Machine-learning estimates, not calculations

[ML-DFT-HSE06] monoclinic HfO2, N-Sn pair (NO–SnHf): E_bind (energy released on pairing) for neutral defects = 0.31 eV
[ML-DFT-HSE06] 4H-SiC, Hf-N pair (Hf_C–N_i): E_bind (energy released on pairing) for Hf_C^2+ + N_i^+ -> (Hf_C–N_i)^3+ = 1.02 eV